{"compound": "germanium/Si₀.₂₈₁₂₅Ge₀.₆₅₆₂₅Sn₀.₀₆₂₅ heterojunction, (001) orientation, at the in-plane lattice constant of GaAs₀.₇₅P₀.₂₅", "method": "ML-HSE06 + spin-orbit coupling", "remark": "this method failed a lab check", "electron barrier from the first layer into the second [eV]": -0.08}
{"compound": "In₀.₄₃₇₅Al₀.₅Ga₀.₀₆₂₅As₀.₇₅Sb₀.₂₅/In₀.₈₁₂₅Al₀.₀₆₂₅Ga₀.₁₂₅As₀.₉₃₇₅Sb₀.₀₆₂₅ heterojunction, (001) orientation, at the in-plane lattice constant of In₀.₈₇₅Ga₀.₁₂₅As", "method": "ML-HSE06 + spin-orbit coupling", "remark": "this method failed a lab check", "electron barrier from the first layer into the second [eV]": -0.63}
{"compound": "Ga₀.₉₃₇₅Al₀.₀₆₂₅Sb/In₀.₅Ga₀.₅As₀.₃₁₂₅P₀.₆₈₇₅ heterojunction, (001) orientation, at the in-plane lattice constant of GaSb", "method": "ML-HSE06 + spin-orbit coupling", "remark": "this method failed a lab check", "electron barrier from the first layer into the second [eV]": -0.54}
{"compound": "Mg₀.₀₆₂₅Zn₀.₉₃₇₅Te/Al₀.₈₁₂₅Ga₀.₁₈₇₅As₀.₄₃₇₅Sb₀.₅₆₂₅ heterojunction, (001) orientation, at the in-plane lattice constant of GaSb", "method": "ML-HSE06 + spin-orbit coupling", "remark": "this method failed a lab check", "electron barrier from the first layer into the second [eV]": -0.32}